Machine-learning estimates, not calculations

ML-r2SCAN+rVV10 run on ruthenium (0001) (P63/mmc)/silica (01-11) (P3221) stack (remark: this method failed a lab check: work of separation) finished: W_sep = 1.9 J/m^2
ML-r2SCAN+rVV10 run on cobalt (110) (Fm-3m)/SrTl (110) (Pm-3m) stack finished: W_sep = 2.2 J/m^2
ML-r2SCAN+rVV10 run on ScAlN2 (010) (Pmc21) [wurtzite (10-10)]/beryllium sulfide (100) (F-43m) stack finished: W_sep = 2.7 J/m^2
ML-r2SCAN+rVV10 run on Cr3C (001) (Pnma)/ceria (111) (Fm-3m) stack (remark: this method failed a lab check: work of separation) finished: W_sep = 3 J/m^2
ML-r2SCAN+rVV10 run on lithium chloride (100) (Fm-3m)/strontium orthovanadate (01-12) (R-3m) stack finished: W_sep = 0.7 J/m^2
ML-r2SCAN+rVV10 run on molybdenum diselenide (0001) (P63/mmc)/CaSnF6 (01-12) (R-3) stack finished: W_sep = 0.1 J/m^2
ML-r2SCAN+rVV10 run on Fm-3m Al(111) on Cmce CoGe2(111) finished: W_sep = 1.9 J/m^2
ML-r2SCAN+rVV10 run on silver aluminum telluride (101) (I-42d)/TbNiSb (110) (F-43m) stack finished: W_sep = 1.1 J/m^2
ML-r2SCAN+rVV10 run on sodium (100) (Im-3m)/RbYS2 (0001) (R-3m) stack (remark: this method failed a lab check: work of separation) finished: W_sep = 0.5 J/m^2
ML-r2SCAN+rVV10 run on Cmcm CaAg(010) on Fm-3m Ir(110) finished: W_sep = 3 J/m^2
ML-r2SCAN+rVV10 run on Fm-3m GeTe(110) on P4mm PbTiO3(100) finished: W_sep = 0.6 J/m^2
ML-r2SCAN+rVV10 run on Fm-3m ScS(100) on F-43m HfPdSn(110) (remark: this method failed a lab check: work of separation) finished: W_sep = 1.6 J/m^2